{"compound": "LiSrN", "space_group": "P42/mmc", "system": "(110) surface", "method": "ML-DFT (r2SCAN)", "γ_surf [J/m2]": 0.70}
{"compound": "InLaN2(211) surface", "space_group": "I-42d", "method": "ML-DFT (r2SCAN)", "γ_surf [J/m2]": 1.08}
{"compound": "Be3Si6C2(0001) surface", "space_group": "R-3c", "method": "ML-DFT (r2SCAN)", "γ_surf [J/m2]": 1.19}
{"compound": "CrThS3", "space_group": "Pnma", "system": "(011) surface", "method": "ML-r2SCAN+rVV10", "γ_surf [J/m2]": 0.94}
{"compound": "ordered Sr0.5Ba0.5CoF4(10-1) surface", "space_group": "P2/m", "method": "ML-r2SCAN+U", "γ_surf [J/m2]": 0.45}
{"compound": "ScSF", "space_group": "R3m", "system": "(0001) surface", "method": "ML-r2SCAN+rVV10", "γ_surf [J/m2]": 0.37}
{"compound": "Ir3La6Se(12-1) surface", "space_group": "P21/m", "method": "ML-DFT (r2SCAN)", "γ_surf [J/m2]": 0.66}
{"compound": "DyRh3Ir", "space_group": "P-1", "system": "(100) surface", "method": "ML-r2SCAN+rVV10", "γ_surf [J/m2]": 2.39}